Rough figures, taken from calculations and perturbed at random.

Applied to Zn on Ga's site next to Zn on Ga's site in beta-Ga2O3 (C2/m), approximate HSE06 gives the trap depth Ec − Et (0/-) as about 2.5 eV.
When a defect pair of a Si-on-Ga substitution and a H interstitial defect in gallium(III) phosphide is treated with approximate HSE06, the trap depth Ec − Et (2+/0) is 1.34 eV.
Next is a defect pair of an O-on-N substitution and an O-on-N substitution in β-trisilicon tetranitride (P63/m, #176) (remark: the host may rearrange around O_N–O_N(-2)), where approximate HSE06 puts the trap depth Ec − Et (0/2-) at about 1.80 eV.
Applied to a defect pair of a Mg-on-Hf substitution and a Ti-on-Hf substitution in monoclinic hafnium zirconate (Pc, #7, ordered mixed crystal) (remark: the host may rearrange around Mg_Hf–Ti_Hf(+1)), approximate HSE06 gives the donor ionization energy (+/0) as 4.97 eV.
According to approximate HSE06, the trap depth Ec − Et (0/-) for a defect pair of a B-on-C substitution and a B-on-Si substitution in 3C-carborundum (F-43m, #216) equals 1.34 eV.
For Mg on Ti's site next to interstitial H in anatase TiO2 (I41/amd) (remark: the host may rearrange around Mg_Ti–H_i(+1)), the approximate HSE06 trap depth Ec − Et (+/-) is 2.88 eV.
The predicted trap depth Ec − Et (2+/+) for a defect pair of a substitutional Au dopant and a H interstitial defect in elemental silicon (remark: at or just beyond a band edge in HSE06), using approximate HSE06, is about 1.19 eV.
If approximate HSE06 is used for a defect pair of a Sc-on-Hf substitution and a Li interstitial defect in baddeleyite-type hafnium dioxide (remark: some electrons of Sc_Hf–Li_i(-1) may be the host's own; at or just beyond a band edge in HSE06), the resulting trap depth Ec − Et (-/2-) is 0.1 eV.
Note on a defect pair of a Sn-on-Hf substitution and a Sn-on-Hf substitution in monoclinic hafnium dioxide (P21/c, #14) (remark: some electrons of Sn_Hf–Sn_Hf(-4) may be the host's own; the host may rearrange around Sn_Hf–Sn_Hf(-4)): trap depth Ec − Et (2-/4-) with approximate HSE06 is about 0.5 eV.
The donor ionization energy (+/0) for a defect pair of a Re-on-W substitution and a Se vacancy defect in 2H-tungsten(IV) selenide, according to approximate HSE06, is about 1.13 eV.
We report the approximate HSE06 trap depth Ec − Et (0/-) for a defect pair of an Al-on-Si substitution and antisite N on the O sublattice in sinoite (disilicon dinitride oxide) as about 4.65 eV.
Q: What is the approximate HSE06 trap depth Ec − Et (4+/3+) for an oxygen divacancy in hexagonal lanthanum(III) oxide (remark: v_O–v_O(+4) may not be converged)? A: 1.9 eV.
The approximate HSE06 result for the trap depth Ec − Et (2-/3-) of Si on Al's site next to Zr on Al's site in alpha-Al2O3 (R-3c) (remark: some electrons of Si_Al–Zr_Al(-3) may be the host's own) is about -0.1 eV.
Approximate HSE06 | a defect pair of a C-on-O substitution and a C-on-O substitution in monoclinic zirconium oxide (remark: a level of C_O–C_O may be missing) | trap depth Ec − Et (2+/+) | about 1.6 eV
The approximate HSE06 prediction for the trap depth Ec − Et (6+/5+) of a defect pair of a N-on-O substitution and a Ta-on-Hf substitution in monoclinic hafnium dioxide (P21/c, #14) (remark: N_O–Ta_Hf(+6) has rearranged away from the named sites; N_O–Ta_Hf(+6) may not be converged; the host may rearrange around N_O–Ta_Hf(+5)) is about 5.55 eV.
Approximate HSE06 puts the donor ionization energy (+/0) for a defect pair of an Y-on-Hf substitution and an Y-on-Hf substitution in orthorhombic hafnium dioxide (Pca21, #29) (remark: the host may rearrange around Y_Hf–Y_Hf(+1)) at 5.48 eV.
The approximate HSE06 functional places the trap depth Ec − Et (0/-) for Ga on Si's site next to Sn on Si's site in alpha-quartz SiO2 (P3221) at about 5.92 eV.
Estimated donor ionization energy (+/0) for a defect pair of an O-on-N substitution and a Si vacancy defect in β-trisilicon tetranitride (P63/m, #176) (remark: the host may rearrange around O_N–v_Si(+1); the host may rearrange around O_N–v_Si(0); O_N–v_Si can rearrange into a lower defect) (approximate HSE06): 4.76 eV.
